Output of a DFT surrogate for known or invented materials.

Compound & Symmetry & Theory & Remark & ω_max(Γ) [cm^-1] \\
\hline
CuMnS4 & P21/c & ML-r²SCAN & without LO-TO splitting & 462 \\
Na7TaO6 & R3 & ML-HSE06 & without LO-TO splitting & 700 \\
Ni31GeO32 & Pm-3m & ML-r2SCAN+U & without LO-TO splitting & 597 \\
TaBiO4 & C2/c & ML-r2SCANh & without LO-TO splitting & 825 \\
Tm2ZnO2Cl4 & P-3m1 & ML-r²SCAN & without LO-TO splitting & 618 \\
MnGaAsSe3S2 & P-3m1 & ML-r2SCAN+rVV10 & without LO-TO splitting & 341 \\
HfTiO4 (hafnium titanate) & I-4m2 & ML-r²SCAN & without LO-TO splitting & 769 \\
SrSi23 & Pm-3n & ML-r²SCAN & without LO-TO splitting & 491 \\
Cs3P4OBr2Cl4F7 & P1 & ML-HSE06 & without LO-TO splitting & 993 \\
ZrTiCoO & Pnnm & ML-r²SCAN & without LO-TO splitting & 502 \\
Mg3TiSi2O15 & R-3m & ML-r²SCAN & without LO-TO splitting & 1201 \\
PtLaF6 & P-1 & ML-r²SCAN & without LO-TO splitting & 567 \\
CaLuIO6 & P-31c & ML-r2SCANh & without LO-TO splitting & 722 \\
TlMgVO4 & P212121 & ML-r²SCAN & without LO-TO splitting & 922 \\
Na4Li5Al5Cu2Sb2S18 & P3m1 & ML-r²SCAN & without LO-TO splitting & 512 \\
CdGaSb5TeSe6 & R3m & ML-r2SCAN+rVV10 & without LO-TO splitting & 213 \\
K2PbZrS4 & P3 & ML-r2SCAN+rVV10 & without LO-TO splitting & 333 \\
Co3As & I-4 & ML-r²SCAN & without LO-TO splitting & 303 \\
SrCaTa2Ru2O12 & P312 & ML-r²SCAN & without LO-TO splitting & 771 \\
C3H5N3O8 & Cmc21 & ML-PBE0 & without LO-TO splitting & 3626 \\
Ce3AgS6 & Cmc21 & ML-r2SCANh & without LO-TO splitting & 332 \\
AuScSe2 & P42/m & ML-r2SCAN+rVV10 & without LO-TO splitting & 285 \\
ZnAl3AsO4 & P-1 & ML-r2SCAN+rVV10 & without LO-TO splitting & 839 \\
Cu16Cd7GaO32 & I-4 & ML-r2SCAN+U & without LO-TO splitting & 677 \\